# Predictions of a model fitted to DFT for real and hypothetical materials (not calculations)

We ran ML-DD-RSH-CAM on C on Sb's site in KSb in P21/c (remark: further charges may be stable) and found that its transition level above valence band (0/-1) is 1.32 eV.
When Fm-3m Pd(111) on P-3m1 SnS2(0001) is calculated with ML-r2SCAN+rVV10 with HSE06 band edges (remark: this method failed a lab check), the electron barrier is 0.50 eV.
When Ba3CaO9Te2 in C2, monoclinic is calculated with ML-HSE06 hybrid DFT, the predicted band gap is 2.79 eV.
We ran ML-r2SCAN+rVV10 with HSE06 band edges on Ir(001) on GaN(10−10) (wurtzite structure) and found that its electron barrier is 1.65 eV.